# Learned estimates of DFT results

ML-r2SCAN+rVV10 run on K2SnTe3 (Cmce), (111) surface finished: specific surface energy = 0.30 J/m2
ML-DFT (r2SCAN) run on CuGaOTe (0 1 0) surface (No. 14) finished: specific surface energy = 0.22 J/m2
ML-DFT (r2SCAN) run on Ga3O4 (No. 160) finished: average LTC at 300 K excluding isotope scattering, from r2SCAN Boltzmann transport calculations = 5.3 W/mK
ML-DFT (r2SCAN) run on TaVRuPt (No. 47) finished: modulus of rigidity = 116 GPa